Learned estimates of DFT results for known or invented materials (not first-principles results).

[ML-r2SCAN with HSE06 band edges] V4ZnCdO12 (vanadium zinc cadmium oxide) (space group No. 12), Zn interstitial (Zn_i) (remark: further charges may be stable): donor level (1+/0) above E_v = 3.01 eV
[ML-r2SCAN+rVV10] SrBi2Ta2O9(100) (Cmc2_1) deposited on Ni3C(11-23) (R-3c), lattice match 3 (remark: this method failed a lab check): work per unit area to separate the interface into two free surfaces = 2.16 J m⁻²
[ML-r2SCAN+rVV10 with HSE06 band edges] LaTaO4(001) (P2_1/c)/GdTaO4(010) (P2/c) stack, lattice match 2 (remark: 4f levels left out): valence band lineup (LaTaO4 measured from GdTaO4) = 0.74 eV
[ML-r²SCAN] amorphous Mo0.16Sr0.11P0.73 (remark: a learned potential made the glass; the modulus is about 15% above a fully relaxed glass's): modulus of elasticity = 61 GPa
[ML-r²SCAN] ScInS3 (space group P3m1), temperature: 300: isotope-pure κ_ph at T = 300 K, averaged over directions (BTE, r2SCAN) = 8.7 W/m·K
[ML-HSE06] BaMoO4 (barium molybdenum oxide) (space group No. 125), substitutional N on the O site (N_O) (remark: further charges may be stable): donor level (1+/0) above E_v = 1.98 eV
[ML-r²SCAN] FrY13H2N16 (space group No. 59): high-frequency dielectric constant ε_∞ (r2SCAN) = 6.62
[ML-HSE06] CdSiN2(001) (space group No. 122), from the bulk band edges: E_vac − E_VBM = 6.43 eV